# Predictions of a model fitted to DFT for possibly hypothetical materials

ML-PBEsol gives Cu<sub>3</sub>ScYBaGe<sub>4</sub> in I-4 a formation energy of -0.6 eV per atom.